Properties predicted by machine learning for real and hypothetical materials.

1. LaP(100) [Fm3̄m] on MoS₂(0001) [P6₃/mmc]: ML-r2SCAN+rVV10 with HSE06 band edges VBO (film − the substrate) 1.1 eV
2. C2/c Ta2O5(100) on I-42d CuInSe2(110): ML-r2SCAN+rVV10 (remark: this method failed a lab check) W_sep 0.5 J m⁻²
3. Ta₃Ga₂(301) slab in No. 127: ML-r2SCAN+rVV10 specific surface energy 2.9 J m⁻²
4. BaAg₂SnSe₄ in No. 23, arsenic at the selenium position: ML-r2SCAN+rVV10 with HSE06 band edges (remark: further charges may be stable) transition level ε(0/-) measured from the VBM 0.0 eV
5. C₁₄H₁₀O₂N₄(011̄) slab in No. 2: ML-r2SCAN meta-GGA ionisation energy 5.6 eV
6. Li₂SrCa₂Ge₂S₄Se₂ in No. 166: ML-r2SCAN+rVV10 static dielectric constant κ 38
7. BaAl2Br8 in C2/m: ML-r2SCAN+U+rVV10 conduction-band effective mass 0.4 mₑ
8. Im-3m Fe(100) on I4/mmm Tb2O2Te(103): ML-r2SCAN+rVV10 (remark: this method failed a lab check) W_sep 1.5 J m⁻²